Approximate values from a learned model (not first-principles results).

With ML-r2SCAN, we obtain for orthorhombic Ta4Ge7BiO24 [Immm] a reflectivity at the dip of 8.2 %.
With ML-r2SCAN, we obtain for Ca2Ni3PdAs4 [P-4m2] a reflectivity at the dip of 27.8 %.
Calculations on Sc6TeSe3S2 [C2/m] with ML-r2SCAN yield a reflectivity at the dip of 13.8 %.
With ML-r2SCAN, we obtain for tetragonal yttrium ruthenium silicide YRu2Si2 [I4/mmm] a reflectivity at the dip of 37.8 %.
With ML-r2SCAN, we obtain for GdCu2 [P6/mmm] a reflectivity at the dip of 38.9 %.
Calculations on trigonal RhZnAl5Ti3Ta2 [P3m1] with ML-r2SCAN yield a reflectivity at the dip of 47.2 %.
Calculations on tetragonal barium aluminum rhodium oxide Ba2AlRhO6 [I4/m] with ML-r²SCAN+U yield a reflectivity at the dip of 11.3 %.
Calculations on Ga5CS5 [C2/m] with ML-r2SCAN yield a reflectivity at the dip of 18.1 %.